# Output of a DFT surrogate for materials that may not exist (not simulated directly)

C4CaO12Zn3 in R32
functional: ML-DFT-HSE06
predicted band gap in the presence of spin-orbit coupling: 6.04 eV

V6CoSi in Pm-3
functional: ML-DFT-r2SCAN
predicted band gap in the presence of spin-orbit coupling: 0.00 eV

H3O7PU in P-1
functional: ML-DFT-HSE06
predicted band gap in the presence of spin-orbit coupling: 4.11 eV

Mg2OP2Sr2 in I4/mmm
functional: ML-DFT-HSE06
predicted band gap in the presence of spin-orbit coupling: 1.81 eV

AgAuFr4P2 in C2/m
functional: ML-DFT-HSE06
predicted band gap in the presence of spin-orbit coupling: 1.22 eV

AcLaSi2Ag2O8 in C2/m
functional: ML-DFT-r2SCAN
predicted band gap in the presence of spin-orbit coupling: 2.61 eV

Hf2Zr2Ni3P3 in Pnma
functional: ML-DFT-r2SCAN
predicted band gap in the presence of spin-orbit coupling: 0.00 eV

MnC4O2B2H10F2 in P-1
functional: ML-DFT-HSE06
predicted band gap in the presence of spin-orbit coupling: 5.60 eV